Source of all values: a machine-learned model estimating the named method's output, not calculations or measurements. Some random noise has been added.

For the work of separation for CaF2(111) covered first with manganese at 3.9 atoms per nm² and then with Cu(001) (remark: this method failed a lab check: a work of adhesion's change between two substrates), the ML-estimated r²SCAN+rVV10 value is 0.85 J/m2.
Next is the Br_S-Co_i complex in 2H-MoS2 (P63/mmc), where ML-estimated DFT-HSE06 puts the binding energy (positive if they attract) (between neutral defects) at 0.42 eV.
With exchange and correlation described by ML-estimated DFT-r2SCAN, the relaxed work of separation (cost per unit area of detaching the film, with the impurity on the more favourable face) for the Ta(110)-on-polar orthorhombic hafnia-type HfO2(110) interface carrying carbon at 4.1 atoms per nm² (remark: not checked against measurements) is 1.8 J/m2.
Within ML-estimated r²SCAN+rVV10, the work of separation after relaxation for a layer of Ir(111) on a substrate of BaO-ended BaSnO3(001) with a sheet density of 1.3e15 sulfur atoms per cm² sandwiched between them (remark: this method failed a lab check: a work of adhesion's change between two substrates) comes to 0.6 J/m2.
For the binding energy for neutral pair from neutral constituents (positive if bound) for a Mo-on-B substitution adjacent to Ru in an interstitial position in hexagonal boron nitride, the ML-estimated DFT-HSE06 value is 2.02 eV.
Result for a Hf-on-In substitution complexed with interstitial Ag in ZB InP, ML-estimated DFT-HSE06 level, pair binding energy for neutral pair from neutral constituents (positive if bound): about 0.5 eV.
Using ML-estimated DFT-r2SCAN, we find that the interface segregation energy for substitutional beryllium on the Si site at the Si(110) face beneath a layer of HfW2 (relaxed from COD 1538989) (remark: an idealized interface) is about -2.49 eV.
Within the ML-estimated DFT-HSE06 approximation, the overall cluster binding energy (all species neutral, positive when more stable than the fully separated parts) for the dopant-decorated vacancy SnBeV in Ge takes the value 1.4 eV.
For a single sulfur interstitial bound to a single P3V defect in Si, the sequential binding energy (energy with which the preformed neutral cluster holds one further neutral interstitial) at the ML-estimated DFT-HSE06 level of theory is about 2.6 eV.
ML-estimated DFT-r2SCAN | an overlayer of Zn(0001) on LaScO3(100) with 2.2 hydrogen atoms per square nanometre at the buried interface (remark: not checked against measurements) | relaxed separation work | 0.5 J/m2
